Surrogate-model predictions

Task: estimate the surrogate hybrid DFT (HSE06) result for the Sb_Sr–Be_Ti center in tetragonal strontium titanium oxide [I4/mcm] (remark: shallow levels aren't counted).
Answer: transition level above valence band (-1/-3) 3.31 eV

Task: estimate the estimated hybrid DFT (HSE06) result for the Sc_W–Ag_W center in 2H-tungsten(IV) selenide (remark: shallow levels aren't counted).
Answer: transition level above valence band (0/-1) 0.47 eV

Task: estimate the ML-hybrid DFT (HSE06) result for Te on O's site next to Y on Ge's site in rutile GeO2 [P42/mnm] (remark: shallow levels aren't counted).
Answer: transition level above valence band (+1/0) 1.76 eV

Task: estimate the ML-predicted hybrid DFT (HSE06) result for the V_Ge–Zn_Ge center in germanium-I (remark: shallow levels aren't counted).
Answer: transition level above valence band (-1/-2) 0.29 eV

Task: estimate the ML-predicted hybrid DFT (HSE06) result for the In_Hf–C_O center in ferroelectric orthorhombic hafnium dioxide (remark: shallow levels aren't counted).
Answer: transition level above valence band (0/-1) 3.32 eV

Task: estimate the estimated hybrid DFT (HSE06) result for B on Zn's site next to interstitial F in InGaZnO4 [P2/m] (an ordered alloy) (remark: shallow levels aren't counted).
Answer: transition level above valence band (+2/+1) 0.11 eV

Task: estimate the estimated hybrid DFT (HSE06) result for the Y_Sc–N_O center in bixbyite scandium(III) oxide (remark: shallow levels aren't counted).
Answer: transition level above valence band (+4/+2) 1.28 eV

Task: estimate the ML-hybrid DFT (HSE06) result for the N_F–C_Ca center in α-calcium difluoride (remark: shallow levels aren't counted).
Answer: transition level above valence band (+4/+3) 1.99 eV

Task: estimate the surrogate hybrid DFT (HSE06) result for B on Mg's site next to Y on Mg's site in MgO [Fm-3m] (remark: shallow levels aren't counted).
Answer: transition level above valence band (+1/0) 5.48 eV

Q: What does ML-estimated hybrid DFT (HSE06) give for Ge on Ga's site next to Zn on Ga's site in beta-Ga2O3 [C2/m] (remark: shallow levels aren't counted)?
A: The transition level above valence band (+2/+1) is 0.33 eV.

Q: What does ML-predicted hybrid DFT (HSE06) give for the Re_Si–As_O center in alpha-quartz silicon(IV) oxide (remark: shallow levels aren't counted)?
A: The transition level above valence band (+1/0) is 3.46 eV.

Task: estimate the ML-hybrid DFT (HSE06) result for the Fe_i–N_Te center in zinc-blende ZnTe (remark: shallow levels aren't counted).
Answer: transition level above valence band (+1/0) 0.74 eV

Q: What does ML-predicted hybrid DFT (HSE06) give for the Mn_Ga–Ag_In center in CuAu-type In0.5Ga0.5As (long-range-ordered alloy) (remark: shallow levels aren't counted)?
A: The transition level above valence band (0/-1) is 0.15 eV.

Q: What does ML-predicted hybrid DFT (HSE06) give for the Cr_i–Be_In center in bixbyite indium sesquioxide [Ia-3] (remark: shallow levels aren't counted)?
A: The transition level above valence band (+3/+2) is 0.38 eV.

Task: estimate the estimated hybrid DFT (HSE06) result for the Zn_Hf–Re_Si center in zircon-type hafnium(IV) silicate (remark: shallow levels aren't counted).
Answer: transition level above valence band (+2/+1) 0.14 eV

Q: What does ML-hybrid DFT (HSE06) give for the V_O–Fe_Al center in sapphire (aluminium oxide) (remark: shallow levels aren't counted)?
A: The transition level above valence band (-2/-3) is 7.82 eV.